Estimates from a network trained on simulations:

| Compound | Symmetry | Case | Method | Remark | Result |
|---|---|---|---|---|---|
| La2WO6 | I41/acd | at 300 K | ML-r²SCAN | - | isotopically pure lattice thermal conductivity 3.3 W/(m K) |
| BeSi2Sb2P2 | Pbam | - | ML-r²SCAN and r²SCAN+rVV10 | - | static permittivity 12.9 |
| CsKPtSe2 | Pccn | - | ML-r²SCAN+rVV10 | - | mean electron mass 0.88 electron masses |
| Hg0.125Zn0.875S0.6875Te0.3125/InGaP (43.75% In) heterojunction, coherently strained to (001)-oriented GaAs | - | - | ML-HSE06 + SOC | this method failed a lab check | electron barrier from the first layer into the second 0.22 eV |
| Ba3VSn3 | Cmce | - | ML-r²SCAN | - | estimated band gap 0.00 eV |
| zinc metagermanate | R-3 | technetium incorporated on the germanium sublattice (Tc_Ge) | ML-HSE | further charges may be stable | transition level above valence band (+1/0) 2.66 eV |
| W3AlN(011) | Cmcm | - | ML-r²SCAN+rVV10 | - | work function 4.57 eV |
| NaZnBO3 | P-1 | - | ML-r²SCAN | - | shear modulus 28.2 GPa |
| a-In49Ga37As14 | - | - | ML-r²SCAN | a learned potential made the glass | static dielectric constant 24.5 |
| La7Hf2Rh2N4 | Fmm2 | - | ML-r²SCAN | - | energy of formation -1.14 eV per atom |
| SrTa4O11 | P6322 | - | ML-r²SCAN | - | mean electron mass 3.0 electron masses |
| TiV2Tc3 | P4/mmm | - | ML-r²SCAN | - | estimated band gap 0.00 eV |
| melt-quenched amorphous Si0.73Y0.14Ta0.13O1.147N0.565 | - | - | ML-r²SCAN | a learned potential made the glass | formation energy -2.33 eV/atom |
| melt-quenched amorphous Al0.65La0.35O0.6N0.6 | - | - | ML-r²SCAN+rVV10 | a learned potential made the glass | formation energy -2.38 eV/atom |
| Zn2AlO2N | Cmc21 | carbon incorporated on the nitrogen sublattice (C_N) | ML-HSE | further charges may be stable | transition level above valence band (0/-1) 2.16 eV |
| amorphous Zn69W25In3Ga3 oxide | - | - | ML-r²SCAN+rVV10 | a learned potential made the glass | formation energy -1.86 eV/atom |
| Ba4GeAs4 | P-43n | - | ML-r²SCAN+rVV10 | without LO-TO splitting | top optical phonon 226 cm⁻¹ |
| LiCdSbCl6 | P312 | - | ML-r²SCAN+rVV10 | - | hole mass 1.81 m_e |
| tetragonal YSi2(001) on top of tetragonal LaCuOS(001) | - | - | ML-r²SCAN+rVV10 with HSE06 band edges | this method failed a lab check | electron barrier 2.03 eV |
| CaLa2BeTe5 | I4/mcm | Ca_La–La_Ca double antisite, charge: 0 | ML-r²SCAN | - | energy to exchange two nearby atoms 0.66 eV |
| NaBa2TcN4 | Pmmn | - | ML-HSE | - | estimated band gap 2.48 eV |
| amorphous Sc2O3 on InAs | - | - | ML-r²SCAN with hybrid band edges | a learned potential made the glass; this method failed a lab check | electron barrier 3.30 eV |
| PbSnO3/LaSc0.5Y0.5O3 on Sr0.5Pb0.5TiO3(001) | - | - | an ML model of a dielectric-dependent hybrid + SOC | this method failed a lab check | hole barrier from the first layer into the second 0.50 eV |
| SrMg4Au(102) | Pmma | - | ML-RPBE | - | adsorption energy of H by RPBE -0.36 eV |